Surrogate-model predictions for possibly hypothetical materials.

1. In0.125Al0.375Ga0.5N/In0.125Al0.1875Ga0.6875N heterojunction, pseudomorphic on Al0.75Ga0.25N(10−10): ML-HSE06+SOC (remark: this method failed a lab check) E_c(second layer) - E_c(first layer) -0.18 eV
2. Te in Cu at 700 K: ML-DFT-r2SCAN Gibbs free energy of grain boundary segregation -0.93 eV
3. Na15Fe8O18 (space group P-1): ML-r2SCAN+U+rVV10 and HSE06 high-frequency dielectric constant ε_∞ 3.32
4. rhombohedral Co1 La6 Pt2 Rh1 (space group R3): ML-DFT-r2SCAN shear modulus G 14.0 GPa